Machine-learning estimates, not calculations

| Crystal | Space group | Case | Functional | Remark | Result |
|---|---|---|---|---|---|
| monoclinic ordered Hf0.5Zr0.5O2 | #7 | O_{Zr}-Ga_{Zr} associate, ordered alloy phase | ML-predicted HSE06 hybrid DFT | shallow levels aren't counted | transition level above valence band (-1/-2) 3.28 eV |
| Si-I | - | Co_{i}-Co_{i} associate | ML-predicted HSE06 hybrid DFT | - | binding energy (positive if they attract) (Co_i(+1) + Co_i(+1) → Co_i–Co_i(+2)) -0.26 eV |
| zincblende GaAs | - | Ge_{Ga}-Cl_{As} associate | ML-HSE06 hybrid DFT | shallow levels aren't counted | transition level above valence band (+1/-1) 1.3 eV |
| alpha-quartz SiO2 | P3221 | C on O's site next to interstitial Fe | ML-predicted HSE06 hybrid DFT | - | binding energy (positive if they attract) (C_O(0) + Fe_i(+1) → C_O–Fe_i(+1)) 2.05 eV |
| wurtzite GaN | #186 | W_{Ga}-B_{Ga} associate | ML-estimated HSE06 hybrid DFT | - | binding energy (positive if they attract) (B_Ga(0) + W_Ga(+2) → B_Ga–W_Ga(+2)) 0.28 eV |
| 4H-SiC | P63mc | Ti on Si's site next to vanadium (V, which isn't a vacancy) on C's site | ML-HSE06 hybrid DFT | - | binding energy (positive if they attract) (Ti_Si(0) + vanadium_C(-1) → Ti_Si–vanadium_C(-1)) 0.81 eV |
| β-Si3N4 | #176 | Ba_{i} diffusion, q=+2 | ML-HSE06 hybrid DFT | - | migration barrier 0.22 eV |
| diamond-cubic Ge | #227 | Ge-vacancy-assisted migration of Ge-site Ru, q=+1 | ML-estimated r2SCAN meta-GGA | - | migration barrier 1.3 eV |
| rutile SnO2 | #136 | S_{O}-P_{Sn} associate | ML-HSE06 hybrid DFT | shallow levels aren't counted | transition level above valence band (+7/+5) 0.35 eV |
| monoclinic HfO2 | P21/c | interstitial Cu next to interstitial K | ML-predicted HSE06 hybrid DFT | - | binding energy (positive if they attract) (Cu_i(+3) + K_i(+1) → Cu_i–K_i(+4)) -0.42 eV |
| β-Ga2O3 | - | P_{O}-F_{O} associate | ML-predicted HSE06 hybrid DFT | - | binding energy (positive if they attract) (between neutral defects) 2.3 eV |
| tetragonal GeO2 | - | Cl_{i}-Al_{Ge} associate | estimated HSE06 hybrid DFT | - | binding energy (positive if they attract) (Al_Ge(-1) + Cl_i(-1) → Al_Ge–Cl_i(-2)) 0.12 eV |
| ZrO2 | P21/c | As migration by the interstitial mechanism, monoclinic, charge +1 | ML-r2SCAN meta-GGA | - | migration barrier 2.77 eV |
| h-BN | P63/mmc | Ba on B's site next to W on B's site | surrogate HSE06 hybrid DFT | shallow levels aren't counted | transition level below conduction band (+2/+1) 3.8 eV |
| cubic Cu2 O1 | #224 | Fe_{i}-Sc_{Cu} associate | ML-estimated HSE06 hybrid DFT | - | binding energy (positive if they attract) (between neutral defects) -0.04 eV |
| zincblende InP | #216 | O_{i}-Mg_{In} associate | ML-predicted HSE06 hybrid DFT | - | binding energy (positive if they attract) (Fermi level at the valence band's top) 0.32 eV |